crystal, space group, case, theory, result
HgMo₂Te₄, P2₁/c, -, ML-r2SCAN+rVV10, mean lattice thermal conductivity with one isotope of each element at 300 K by the Boltzmann equation in r2SCAN 3.4 W/(m K)
Al₂Te₂O₇, C2/c, -, ML-r²SCAN, mean lattice thermal conductivity with one isotope of each element at 300 K by the Boltzmann equation in r2SCAN 4.3 W/(m K)
Co₃MnSn₂O₉, P3̄m1, calculated at 300 K, ML-r2SCAN+U, isotopically pure lattice thermal conductivity 9.8 W/(m K)
NaFeBr₃, Pnma, calculated at 300 K, ML-r2SCAN+U+rVV10, isotopically pure lattice thermal conductivity 1.02 W/(m K)
K₂CuAuS₄, Amm2, calculated at 300 K, ML-r2SCAN+rVV10, isotopically pure lattice thermal conductivity 1.02 W/(m K)
Cu₂SiS₃, Cc, -, ML-r²SCAN, mean lattice thermal conductivity with one isotope of each element at 300 K by the Boltzmann equation in r2SCAN 4.5 W/(m K)
SrW2O6, C2/m, at 300 K, ML-r2SCAN+U, isotopically pure lattice thermal conductivity 5.2 W/(m K)
CsBaHfZr₂SbO₉, P1̄, temperature: 300, ML-r²SCAN, mean lattice thermal conductivity with one isotope of each element at 300 K by the Boltzmann equation in r2SCAN 2.12 W/(m K)
RbSc(CO₃)₂, P6₃/m, calculated at 300 K, ML-r²SCAN, isotopically pure lattice thermal conductivity 1.25 W/(m K)
Fr5GeAs2P, P21/c, temperature: 300, ML-r2SCAN+rVV10, mean lattice thermal conductivity with one isotope of each element at 300 K by the Boltzmann equation in r2SCAN 0.278 W/(m K)
Lu₂Mg₃O₆, C2/c, temperature: 300, ML-r²SCAN, mean lattice thermal conductivity with one isotope of each element at 300 K by the Boltzmann equation in r2SCAN 5.1 W/(m K)
Li2In2TeSe3, R3, -, ML-r²SCAN, mean lattice thermal conductivity with one isotope of each element at 300 K by the Boltzmann equation in r2SCAN 4.3 W/(m K)
LiMo₃Re₃Te₈, P1, -, ML-r2SCAN+rVV10, mean lattice thermal conductivity with one isotope of each element at 300 K by the Boltzmann equation in r2SCAN 2.99 W/(m K)
TiSn₈PbS₂₀, Cmm2, temperature: 300, ML-r²SCAN, mean lattice thermal conductivity with one isotope of each element at 300 K by the Boltzmann equation in r2SCAN 3.8 W/(m K)
NiAlGdO4, Pnma, -, ML-r²SCAN, mean lattice thermal conductivity with one isotope of each element at 300 K by the Boltzmann equation in r2SCAN 7.3 W/(m K)
Ba₂AlAtO₆, Fm3̄m, calculated at 300 K, ML-r²SCAN, isotopically pure lattice thermal conductivity 4.5 W/(m K)
Pr₃AlO₆, Cmc2₁, calculated at 300 K, ML-r²SCAN, isotopically pure lattice thermal conductivity 4.3 W/(m K)
ErCoB₁₂C₄, P1, temperature: 300, ML-r2SCAN+rVV10, mean lattice thermal conductivity with one isotope of each element at 300 K by the Boltzmann equation in r2SCAN 30.1 W/(m K)
LaY₂GaO₆, Cm, -, ML-r²SCAN, mean lattice thermal conductivity with one isotope of each element at 300 K by the Boltzmann equation in r2SCAN 4.6 W/(m K)
CaAsF5, P-1, at 300 K, ML-r²SCAN, isotopically pure lattice thermal conductivity 1.32 W/(m K)
BeHgSe₂, R3m, calculated at 300 K, ML-r2SCAN+rVV10, isotopically pure lattice thermal conductivity 2.16 W/(m K)
Cd4TeS3, Pmn21, -, ML-r2SCAN+rVV10, mean lattice thermal conductivity with one isotope of each element at 300 K by the Boltzmann equation in r2SCAN 4.2 W/(m K)
Pa2CuNi3O12, Pnnm, at 300 K, ML-r²SCAN, isotopically pure lattice thermal conductivity 7.0 W/(m K)
YMnInS₃, Cmcm, calculated at 300 K, ML-r2SCAN+rVV10, isotopically pure lattice thermal conductivity 0.92 W/(m K)
Bi₃I₃Br₂Cl, P1̄, temperature: 300, ML-r2SCAN+rVV10, mean lattice thermal conductivity with one isotope of each element at 300 K by the Boltzmann equation in r2SCAN 0.42 W/(m K)
FeIn₂SiSe₆, P1, temperature: 300, ML-r2SCAN+rVV10, mean lattice thermal conductivity with one isotope of each element at 300 K by the Boltzmann equation in r2SCAN 2.41 W/(m K)
Mg₂Be₂Zn₂Te₃S₃, Pnn2, -, ML-r2SCAN+rVV10, mean lattice thermal conductivity with one isotope of each element at 300 K by the Boltzmann equation in r2SCAN 10.1 W/(m K)
LiBaAlAs₂, C2/m, temperature: 300, ML-r²SCAN, mean lattice thermal conductivity with one isotope of each element at 300 K by the Boltzmann equation in r2SCAN 3.06 W/(m K)
BaBeB₄O₈, R3m, calculated at 300 K, ML-r²SCAN, isotopically pure lattice thermal conductivity 6.4 W/(m K)
RbNa(O₂)₂, P1̄, -, ML-r²SCAN, mean lattice thermal conductivity with one isotope of each element at 300 K by the Boltzmann equation in r2SCAN 1.06 W/(m K)
CaSiAs₂S₆, P2₁/c, calculated at 300 K, ML-r2SCAN+rVV10, isotopically pure lattice thermal conductivity 1.20 W/(m K)
Ba2CaCd3Pd3O12, P-1, at 300 K, ML-r²SCAN, isotopically pure lattice thermal conductivity 3.01 W/(m K)